According to ML-DFT (r2SCAN), the (102) surface of Li3InSb2 in P42/nmc has a valence band maximum below the vacuum level of 3.99 eV. At the ML-HSE06 + SOC level, Al0.5Ga0.5As0.875Sb0.125/MgS0.5625Se0.4375, strained to GaAs (001) (remark: this method failed a lab check) shows a conduction band offset E_c(second layer) − E_c(first layer) of -0.05 eV. At the ML-r²SCAN+rVV10 with HSE06 band edges level, YPd3 (111) on a Cu2CdSiTe4 (001) substrate (remark: this method failed a lab check) shows a barrier height Φ_Bn of 0.57 eV. According to ML-r²SCAN+rVV10 with HSE06 band edges, Mo (110) on a BaSnO3 (110) substrate, coincidence cell 2 (remark: this method failed a lab check) has a barrier height Φ_Bn of -0.66 eV. At the ML-r²SCAN+rVV10 level, Li2HfO2S in Immm shows a formation energy per atom of -2.64 eV atom⁻¹. According to ML-HSE06 + SOC, In0.5Ga0.5P/GaAs0.75P0.25 on In0.25Al0.75As(001) (remark: this method failed a lab check) has a conduction band offset E_c(second layer) − E_c(first layer) of -0.10 eV. At the ML-DFT (r2SCAN) level, amorphous SiO2/HfO2 with an oxide layer of 75% Tl and 25% Ti (remark: a learned potential made the glass; this method failed a lab check; the HfO2 is largely crystalline) shows a threshold-voltage change (ΔV_TH) of -0.995 V. At the ML-r²SCAN+rVV10 level, C7H14N4O5S in P1 shows a formation energy per atom of -0.45 eV atom⁻¹. At the ML-DFT (r2SCAN) level, CrTh2N3 in Immm shows a G of 113 GPa. According to ML-DFT (r2SCAN), KAgBa7Ga12O24Te in R3m has a predicted band gap of 1.66 eV. According to ML-r²SCAN+rVV10, a-Ga0.45Sb0.07Se0.48 (remark: a learned potential made the glass) has an elastic modulus of 46.2 GPa. At the ML-DFT (PBEsol) level, Ta15Mn3Zn6C7 in Imm2 shows a resistivity ρ at 300 K of 106 uOhm cm. According to ML-DFT (r2SCAN), MgZn10C4N2 in P-4m2 has a bulk elastic modulus of 129 GPa. According to ML-r²SCAN+U, MgNi3Mn2O8 in Imm2 (at 300 K) has a phonon thermal conductivity of the isotopically pure crystal of 24.4 W m⁻¹ K⁻¹. At the ML-DFT (r2SCAN) level, TiGeAl2 in I4/mmm shows a bulk elastic modulus of 117 GPa. According to ML-DFT (r2SCAN), a-Si0.56Y0.3Al0.14O1.78 (remark: a learned potential made the glass) has a formation energy per atom of -3.21 eV atom⁻¹. According to ML-hybrid DFT (HSE06), CuUS4 in C2/m has a predicted band gap of 0.73 eV. At the ML-hybrid DFT (HSE06) level, the (100) surface of polar orthorhombic zirconia (from the bulk band edges) shows a valence band maximum below the vacuum level of 8.50 eV. At the ML-r²SCAN+rVV10 level, a-Hf0.6Y0.21Al0.19O1.8 (remark: a learned potential made the glass) shows an elastic modulus of 142 GPa. According to ML-hybrid DFT (HSE06), a Ni dopant on a Ti site in Ca2Ti3O8 in C2/m (remark: further charges may be stable) has a transition level ε(1+/0) measured from the VBM of 0.61 eV. At the ML-r²SCAN+rVV10 level, Mn3VSe4 in Pm-3m shows a bulk elastic modulus of 77 GPa. At the ML-HSE06 + SOC level, InAs/In0.875Ga0.125Sb, strained to InP (001) (remark: this method failed a lab check) shows a conduction band offset E_c(second layer) − E_c(first layer) of 0.61 eV. According to ML-r²SCAN+rVV10, a-Bi0.49B0.34Nb0.17O1.67 (remark: a learned potential made the glass) has an elastic modulus of 52.4 GPa. According to ML-DFT (r2SCAN), the (311) surface of MgPd2In3 in Fd-3m has a surface formation energy of 0.93 J/m2.